Q: What does ML-r²SCAN+rVV10 with HSE06 band edges give for P63mc ZnO(11-20) on I-42d AgGaTe2(110)?
A: The barrier height for holes going from the film to the substrate is -1.93 eV.

Task: estimate the ML-r²SCAN+rVV10 with HSE06 band edges result for monoclinic LuNbO4(010) covered by tetragonal Bi2O2Se(112).
Answer: barrier height for holes going from the film to the substrate 3.26 eV

Q: What does ML-r²SCAN+rVV10 with HSE06 band edges give for monoclinic HfS3(001) covered by MoSi2-type OsAl2(001)?
A: The barrier height for holes going from the film to the substrate is 1.01 eV.

Q: What does ML-r²SCAN+rVV10 with HSE06 band edges give for P-3m1 SrMg2N2(0001) on P4mm BaTiO3(100)?
A: The barrier height for holes going from the film to the substrate is 1.63 eV.

Q: What does ML-r²SCAN+rVV10 with HSE06 band edges give for rhombohedral AlF3(01-12) covered by cubic BaZrO3(100)?
A: The barrier height for holes going from the film to the substrate is 5.48 eV.

Q: What does ML-r²SCAN+rVV10 with HSE06 band edges give for orthorhombic PtGeSe(010) covered by rhombohedral Ca2AsI(10-14)?
A: The barrier height for holes going from the film to the substrate is 0.07 eV.

Task: estimate the ML-r²SCAN+rVV10 with HSE06 band edges result for half-Heusler LiZnN(110) covered by palmierite-type Sr3V2O8(0001), fit 2.
Answer: barrier height for holes going from the film to the substrate -3.51 eV

Task: estimate the ML-r²SCAN+rVV10 with HSE06 band edges result for orthorhombic AlO2H(100) covered by orthorhombic KNbO3(100).
Answer: barrier height for holes going from the film to the substrate 0.33 eV

Q: What does ML-r²SCAN+rVV10 with HSE06 band edges give for rhombohedral NaHoS2(0001) covered by rhombohedral SnSb2Te4(0001) (remark: 4f levels left out)?
A: The barrier height for holes going from the film to the substrate is -0.03 eV.

Q: What does ML-r²SCAN+rVV10 with HSE06 band edges give for cubic CdSe(110) covered by orthorhombic PdP2O6(010)?
A: The barrier height for holes going from the film to the substrate is -2.00 eV.

Q: What does ML-r²SCAN+rVV10 with HSE06 band edges give for tetragonal Pb2ZrTiO6(100) [perovskite (110)] covered by hexagonal CuScO2(11-22)?
A: The barrier height for holes going from the film to the substrate is 1.04 eV.

Q: What does ML-r²SCAN+rVV10 with HSE06 band edges give for Ag3TaS4(110) (P-43m) covered by cubic ZrO2(111)?
A: The barrier height for holes going from the film to the substrate is -2.62 eV.

Q: What does ML-r²SCAN+rVV10 with HSE06 band edges give for orthorhombic Ag2O3(010) covered by cubic AlP(110)?
A: The barrier height for holes going from the film to the substrate is 0.60 eV.

Task: estimate the ML-r²SCAN+rVV10 with HSE06 band edges result for rhombohedral GeSb2Te4(0001) covered by cubic GaP(110).
Answer: barrier height for holes going from the film to the substrate -0.65 eV

Q: What does ML-r²SCAN+rVV10 with HSE06 band edges give for P-3m1 Nd2O2Se(01-11) on F-43m YNiSb(100) (remark: 4f levels left out)?
A: The barrier height for holes going from the film to the substrate is -2.05 eV.

Q: What does ML-r²SCAN+rVV10 with HSE06 band edges give for tetragonal InGaP2(100) [zincblende (110)] covered by tetragonal LaOCl(001)?
A: The barrier height for holes going from the film to the substrate is -2.70 eV.

Q: What does ML-r²SCAN+rVV10 with HSE06 band edges give for tetragonal SrAu2O4(110) covered by cubic NaCl(110)?
A: The barrier height for holes going from the film to the substrate is -1.50 eV.

Q: What does ML-r²SCAN+rVV10 with HSE06 band edges give for orthorhombic BaZnOS(010) covered by tetragonal CaMoO4(101)?
A: The barrier height for holes going from the film to the substrate is -1.79 eV.

Task: estimate the ML-r²SCAN+rVV10 with HSE06 band edges result for tetragonal CdZnTe2(100) [zincblende (110)] covered by zircon-type HfSiO4(101).
Answer: barrier height for holes going from the film to the substrate -2.71 eV

Task: estimate the ML-r²SCAN+rVV10 with HSE06 band edges result for cubic BN(110) covered by monoclinic Bi2Se3O10(100).
Answer: barrier height for holes going from the film to the substrate -1.25 eV

Q: What does ML-r²SCAN+rVV10 with HSE06 band edges give for tetragonal AgLaOS(001) covered by tetragonal PdS(001)?
A: The barrier height for holes going from the film to the substrate is -0.34 eV.

Task: estimate the ML-r²SCAN+rVV10 with HSE06 band edges result for R-3m TlBiS2(10-14) on Fm-3m Xe(100), fit 3.
Answer: barrier height for holes going from the film to the substrate 3.59 eV

Task: estimate the ML-r²SCAN+rVV10 with HSE06 band edges result for rhombohedral RbDyS2(10-14) covered by cubic PbSe(110) (remark: 4f levels left out).
Answer: barrier height for holes going from the film to the substrate 1.22 eV

Task: estimate the ML-r²SCAN+rVV10 with HSE06 band edges result for cubic AlAs(110) covered by rhombohedral Bi4Te3(10-14).
Answer: barrier height for holes going from the film to the substrate 0.86 eV